Estimates, from a fitted model

# ML-estimated thermal conductivity [W/(m K)]
CaNd3Eu5In2O16 | 2.98
Ca2.88Fe0.09Mn0.03Al1.9Mo0.1Ge3O12 | 4.97
AlGeTe3 | 1.05
KAl(WO4)2 (C2/c) | 2.51
NbCr2FeO7 | 3.63
Li0.33Na0.22Ag0.4InTe2 | 0.76
BaCuTe2 | 6.3
DyLuO3 | 3.04
Na9GdTe6 | 1.19
Ga0.96Tl0.04 | 37.9
CsFeSeBr8 | 0.62
AgGa5S8 | 1.92
RbGdMn2W2O12 | 1.92
BaNiTe | 1.24
Te3Se4Cl | 0.84
ZrAg2TeO6 | 2.17